Machine-learning estimates, not calculations

formula & space group & system & theory & remark & result \\
\hline
zinc-blende gallium arsenide & F$\bar{4}$3m & arsenic–beryllium defect pair (As$_{\mathrm{Ga}}$–Be$_{\mathrm{Ga}}$) & ML-predicted HSE06 hybrid DFT & shallow levels aren't counted & (+/0) thermodynamic transition level below the conduction band edge 0.64 eV \\
beta-Ga2O3 & C2/m & Se on O's site next to Y on Ga's site & estimated HSE06 hybrid DFT & shallow levels aren't counted & (2+/0) thermodynamic transition level below the conduction band edge 2.62 eV \\